Machine-learning estimates, not calculations

formula	symmetry	system	theory	remark	result
3C-GaP	-	nearest-neighbor pair of oxygen substituting for phosphorus and beryllium on the gallium site	ML-HSE06	shallow levels aren't counted	energy of the 0/-2 transition above the valence band top 1.87 eV
tetragonal hafnium silicate (HfSiO4)	I4_1/amd, tetragonal	complex of niobium incorporated on the silicon sublattice and an interstitial vanadium atom	surrogate HSE06	-	E_b for (Nb_Si–vanadium_i) (q = +2) from Nb_Si (q = +1) + vanadium_i (q = +1) (positive means attraction) 0.23 eV
Si	Fd-3m	interstitial Co, q = +2, diamond-cubic	ML-predicted r2SCAN	-	diffusion barrier 0.58 eV
alpha-Al2O3	R-3c	lanthanum replacing an aluminum atom paired with substitutional silicon on the oxygen sublattice	surrogate HSE06	-	complex binding energy with E_F at the conduction band's bottom 0.62 eV
β-Ga2O3	-	F interstitial paired with a F_i interstitial	ML-HSE06	-	binding energy (positive if they attract) (F_i(-1) + F_i(-1) → F_i–F_i(-2)) 0.06 eV
monoclinic HfO2	P21/c	extra Cu atom between lattice sites in the first coordination shell of substitutional Al on the Hf site	ML-estimated HSE06	shallow levels aren't counted	transition level above valence band (0/-2) 5.15 eV
rutile TiO2	-	interstitial Cr atom and a single Al atom replacing Ti on neighbouring sites	estimated HSE06	shallow levels aren't counted	transition level below conduction band (+1/0) 1.01 eV
HfZrO4	Pc	S replacing an O atom next to a Ti atom occupying a Zr site, an ordered alloy	estimated HSE06	-	charge-conserving binding energy for S_O(0) + Ti_Zr(-2) → S_O–Ti_Zr(-2) 0.65 eV
germanium	-	extra Be atom between lattice sites as a nearest neighbour of S on the Ge sublattice	surrogate HSE06	-	pair binding energy for a Fermi level at mid-gap 1.33 eV
4H-SiC	-	Be at a site normally held by Si paired with Mo substituting for C at nearest-neighbour distance	ML-predicted HSE06	-	defect-pair binding energy for Be_Si(-2) + Mo_C(+1) → Be_Si–Mo_C(-1) 2.61 eV
diamond	-	nearest-neighbor pair of an oxygen interstitial and germanium in place of one carbon atom	ML-HSE06	-	complex binding energy, Ge_C(0) + O_i(0) → Ge_C–O_i(0) 0.03 eV
Sc2O3	Ia-3	Sc-site Fe with an adjacent Sc vacancy carrying total charge -2, bixbyite	ML-estimated r2SCAN	-	migration enthalpy 2.48 eV
BAs	F-43m	Ti interstitial with charge +3, zinc-blende	ML-estimated r2SCAN	-	rate-limiting migration barrier 2.57 eV
rhombohedral LaAlO3	R-3c	Zr on La's site next to interstitial Fe	ML-predicted HSE06	shallow levels aren't counted	E(+2/+1) − E_VBM 3.72 eV
WSe2	P63/mmc	interstitial Ru with charge 0, bulk 2H	surrogate HSE06	-	energy barrier for diffusion (excluding formation) 1.23 eV
ZrSiO4	-	Cl substituting O and migrating via a O vacancy, q = +3, zircon-type	ML-estimated r2SCAN	-	diffusion barrier 2.72 eV
rhombohedral YOF	-	Y-site Na with an adjacent Y vacancy carrying total charge -5	ML-predicted r2SCAN	-	long-range migration barrier 2.69 eV
wurtzite AlN	-	Ti occupying one Al site and an interstitial Ni atom on neighbouring sites	ML-HSE06	-	binding energy of the complex formed via Ti_Al(+1) + Ni_i(+2) → Ti_Al–Ni_i(+3) -1.28 eV
wurtzite BeO	-	Mg_Be-Fe_i complex	surrogate HSE06	-	binding energy for all-neutral constituents 0.58 eV
alpha-quartz SiO2	P3221	F interstitial beside a Sb_Si substitution	ML-predicted HSE06	shallow levels aren't counted	ε(+1/0) referenced to the valence band edge 0.33 eV
monoclinic ZrO2	-	S on O's site next to Ti on Zr's site	ML-predicted HSE06	shallow levels aren't counted	location of ε(0/-1) above the valence band edge 3.76 eV
bixbyite In2O3	-	nearest-neighbour configuration of an extra Cu atom between lattice sites and Be at a site normally held by In	ML-estimated HSE06	-	Fermi-level-dependent binding energy at the host's own trapped hole's level 0.77 eV
La2O3	-	Br_O–V_O pair in the +3 charge state, hexagonal	ML-estimated HSE06	-	migration enthalpy 1.68 eV
zinc-blende ZnSe	F-43m	nearest-neighbour pair of Ga on the Zn sublattice and Ti at a site normally held by Zn	surrogate HSE06	shallow levels aren't counted	transition level above valence band (+3/+2) 0.63 eV
rutile SnO2	-	nearest-neighbor pair of germanium on the tin site and a gallium atom occupying a tin site	ML-estimated HSE06	shallow levels aren't counted	0/-1 level relative to the VBM 0.93 eV
zinc-blende ZnS	-	interstitial Mn directly beside substitutional Ag on the Zn site	estimated HSE06	shallow levels aren't counted	(+2/+1) level measured from the valence band maximum 0.54 eV
cubic CdTe	-	substitutional Si on the Cd site and O at a site normally held by Te on neighbouring sites	ML-estimated HSE06	-	Fermi-level-dependent binding energy at the conduction band's bottom 0.56 eV
ZnTe	F-43m	Zr substituting for Zn paired with a single Si atom replacing Zn at nearest-neighbour distance	surrogate HSE06	-	pair binding energy for a Fermi level at the conduction band's bottom 0.26 eV
wurtzite ZnO	-	carbon at an oxygen site beside aluminum substituting for zinc	ML-estimated HSE06	-	association energy for Al_Zn(+1) + C_O(+2) → Al_Zn–C_O(+3) -1.17 eV
hexagonal BN	-	Hf in place of one B atom beside substitutional B on the N sublattice	surrogate HSE06	-	fixed-charge binding energy (q = +3) 1.04 eV
AlAs	F-43m	N_As–V_As complex carrying total charge -1, zinc-blende	estimated r2SCAN	-	migration barrier 2.58 eV
wurtzite GaN	-	La substituting for Ga adjacent to the F_N substitutional defect	ML-HSE06	-	binding energy (positive if they attract) (Fermi level at the conduction band's bottom) 1.1 eV